Estimates for ideal, clean interfaces

P4/mmm MnPt(110) on Pnma Ir3Si4(100) / ML-predicted r²SCAN+rVV10 / work of separation 3.46 J/m2
cuprous chromite (1-102) covered by iron platinum (001) / ML-predicted r²SCAN+rVV10 (remark: this method failed a lab check: work of separation) / work of separation 2.14 J/m2
Pmmn RuB2(100) on R-3m SrCN2(01-12) / ML-predicted r²SCAN+rVV10 (remark: this method failed a lab check: work of separation) / work of separation 1.06 J/m2
hafnium disilicide (010) covered by molybdenum monocarbide (10-10) / ML-predicted r²SCAN+rVV10 / work of separation 4.21 J/m2
strontium zinc oxide (100) covered by silver indium oxide (11-20) / ML-predicted r²SCAN+rVV10 / work of separation 1.19 J/m2
rhenium (10-11) covered by Ti<sub>2</sub>AlC (0001) / ML-predicted r²SCAN+rVV10 / work of separation 5.77 J/m2
Cc Cu2GeS3(010) on Ia-3 Dy2O3(110) / ML-predicted r²SCAN+rVV10 / work of separation 1.23 J/m2
platinum (111) covered by tantalum digermanide (0001) / ML-predicted r²SCAN+rVV10 / work of separation 4.49 J/m2
Cmcm Zr3AlN(010) on Fd-3m Si(111) / ML-predicted r²SCAN+rVV10 (remark: this method failed a lab check: work of separation) / work of separation 3.81 J/m2
strontium titanate (100) covered by strontium disulfide (001) / ML-predicted r²SCAN+rVV10 / work of separation 0.67 J/m2
C2/m TaAs2(10-1) on P-3m1 Sc2C(0001) / ML-predicted r²SCAN+rVV10 / work of separation 2.92 J/m2
RbLuO<sub>2</sub> (10-14) covered by ZrRu (100) / ML-predicted r²SCAN+rVV10 (remark: this method failed a lab check: work of separation) / work of separation 1.6 J/m2